Estimates for ideal, clean interfaces

Formula  Method  Remark  Work of separation [J m⁻²]
cubic TaN(100)/tetragonal RbN3(001) junction  ML-predicted r²SCAN+rVV10  this method failed a lab check: work of separation  0.91
Im-3m W(110) on Fm-3m Al(111)  ML-predicted r²SCAN+rVV10  -  4.34
hexagonal Zr5Al3C(0001)/TiSi2(010) (Fddd) junction  ML-predicted r²SCAN+rVV10  -  3.79
cubic YNi2(110)/cubic Cu3Au(110) junction  ML-predicted r²SCAN+rVV10  -  3.76
P4/mmm NbRu(110) on I4/mcm Hf2Si(211)  ML-predicted r²SCAN+rVV10  -  4.66
P4/mbm V3B2(100) on Fm-3m ErAs(100)  ML-predicted r²SCAN+rVV10  -  2.79
cubic AlP(100)/monoclinic Bi2In4S9(001) junction  ML-predicted r²SCAN+rVV10  -  1.09
Ir(111) on YSi(010) (CrB structure)  ML-predicted r²SCAN+rVV10  this method has passed no lab check, and failed one on pairs that react  3.5
hexagonal Co(0001)/rhombohedral CaPdF6(10-11) junction  ML-predicted r²SCAN+rVV10  this method failed a lab check: work of separation  2.47
tetragonal Gd2BiO2(001)/hexagonal Ta4AlC3(0001) junction  ML-predicted r²SCAN+rVV10  -  3.14
cubic Cu(110)/orthorhombic Sr3SiO(100) junction  ML-predicted r²SCAN+rVV10  this method failed a lab check: work of separation  1.52
cubic HgPo(100)/monoclinic ScTaO4(010) junction  ML-predicted r²SCAN+rVV10  this method failed a lab check: work of separation  0.44
P63/mmc Pt2B(10-10) on P63/mmc Hf2S(0001)  ML-predicted r²SCAN+rVV10  -  5.24
orthorhombic CaH2(001)/orthorhombic LaYO3(110) junction  ML-predicted r²SCAN+rVV10  -  1.22
hexagonal Pt2Ge(10-10)/tetragonal NbRu(101) junction  ML-predicted r²SCAN+rVV10  -  4.25
Al(111)/Ta-terminated Ta2AlC(0001) (211 MAX type) stack  ML-predicted r²SCAN+rVV10  this method has passed no lab check, and failed one on pairs that react  3.96
tetragonal Ta4N5(001)/orthorhombic CdUO4(010) junction  ML-predicted r²SCAN+rVV10  this method failed a lab check: work of separation  2.48
cubic Ta(100)/hexagonal Be(0001) junction  ML-predicted r²SCAN+rVV10  -  3.66
Fd-3m Ge(111) on Fm-3m Mg2Si(111)  ML-predicted r²SCAN+rVV10  -  1.27
TiO2(112) (I41/amd)/monoclinic YTaO4(001) junction  ML-predicted r²SCAN+rVV10  -  2.11
monoclinic InNbO4(010)/orthorhombic Si2N2O(110) junction  ML-predicted r²SCAN+rVV10  -  2.79
hexagonal AuSn(0001)/rhombohedral Ti2O3(0001) junction  ML-predicted r²SCAN+rVV10  -  1.84
tetragonal CuAu(101)/orthorhombic Ca2Si(100) junction  ML-predicted r²SCAN+rVV10  this method failed a lab check: work of separation  1.7
Rh(111)/MoSi-terminated Mo3Si(001) (A15 type) stack  ML-predicted r²SCAN+rVV10  this method has passed no lab check, and failed one on pairs that react  4.86